About these data: all values are estimated by a machine-learned model of the named method and are neither calculated nor measured. Some random noise has been added.

Surrogate r2SCAN meta-GGA interfacial work of separation (both surfaces relaxed, impurity retained by the one that binds it more strongly) for the Al(111)/MoSi₂(101) stack with 1.1e15 nitrogen atoms per square centimetre between the layers (remark: not checked against measurements): 0.6 J/m2.
The pair binding energy (neutral pair from neutral constituents, energy released on pairing) that surrogate HSE06 hybrid DFT assigns to Ag at the Si position paired with Al at the Ge position in zinc-blende SiGe (F-43m, ordered alloy phase) is 0.4 eV.
We consider interstitial B next to interstitial Pd in beta-Si3N4 (P63/m), for which the surrogate HSE06 hybrid DFT complex binding energy (energy released on pairing) for neutral pair from neutral constituents is 2.3 eV.
With exchange and correlation described by surrogate HSE06 hybrid DFT, the association energy (neutral pair from neutral constituents, energy released on pairing) for the Nb-Ti pair (Nb_La–Ti_i) in rhombohedral perovskite LAO is 4.2 eV.
If surrogate r2SCAN meta-GGA is used for bismuth on the Si sublattice at the plane of contact between PtGe₂ and Si(100) (remark: an idealized interface), the resulting segregation energy (negative when the best interface site is more stable than a site inside the semiconductor) is -1.2 eV.
Result for the interface between Sr(001) and YSi(010) containing 4.7e14 atoms/cm² of carbon (remark: this method has passed no lab check, and failed one on pairs that react), surrogate r2SCAN+rVV10 level, relaxed adhesion energy (work per area to split the interface, minimized over which surface keeps the impurity): 1.3 J/m2.
For reference, the surrogate HSE06 hybrid DFT pairing energy (neutral defects, isolated defects minus complex) for the (Bᵢ–Sc_Si) defect complex in elemental silicon is about 4.4 eV.
Question: For a substitutional Pt impurity at the Ge site complexed with a substitutional Cr impurity at the Si site (PtGe–CrSi) in zinc-blende Si0.5Ge0.5 (F-43m, ordered alloy structure), what is the complex binding energy for neutral pair from neutral constituents (energy cost of separating the pair) in surrogate HSE06 hybrid DFT? Answer: 0.73 eV.
Within surrogate HSE06 hybrid DFT, the Eb (positive if bound) for neutral pair from neutral constituents for Se on O's site next to interstitial Ta in InGaZnO4 (P2/m, an ordered alloy) comes to -0.1 eV.
For α-Ge containing an extra sulfur atom between lattice sites attached to the dopant-decorated vacancy S3V (remark: all defects neutral), the surrogate HSE06 hybrid DFT interstitial trapping energy is 2.1 eV.
Density functional theory with surrogate r2SCAN meta-GGA puts the film-substrate work of separation (including relaxation, with the impurity remaining on the surface where it is more stable) for the Cu(111)/LiF(110) interface after the addition of 2/3 ML of fluorine (remark: not checked against measurements) at 0.67 J/m2.
In this work, the pairing energy (positive means attraction) for neutral pair from neutral constituents for the Ba-S pair (Ba(Si)–S(i)) in diamond cubic Si at the surrogate HSE06 hybrid DFT level is 2.46 eV.
In this work, the work of separation after relaxation for TiAl(101) bonded to Al-terminated V₂AlC(0001) with 4.0 atoms/nm² of boron in between (remark: this method has passed no lab check, and failed one on pairs that react) at the surrogate r2SCAN+rVV10 level is about 3.30 J/m2.
For the interface between TiN(001) and VB(111) containing chromium at 0.29 monolayer coverage (remark: not checked against measurements), the surrogate r2SCAN meta-GGA work of adhesion (energy per area to part the interface into relaxed surfaces, leaving the impurity where the energy is lower) is 2.0 J/m2.
For the E_bind (isolated defects minus complex) for neutral pair from neutral constituents of an yttrium substitutional complexed with a ruthenium substitutional in silicon (Si), surrogate HSE06 hybrid DFT yields 1.8 eV.
Note on the Au_i-Cr_i associate in beta-Ga2O3 (C2/m): Eb (positive = bound) for neutral defects with surrogate HSE06 hybrid DFT is 1.0 eV.
